Surrogate-model predictions

Within surrogate HSE06, the nearest-neighbour configuration of Zn occupying one Ga site and a single Sr atom replacing Ga in wurtzite GaN is found to have a stabilization energy of the pair in Sr_Ga(0) + Zn_Ga(-1) → Sr_Ga–Zn_Ga(-1) of 0.42 eV.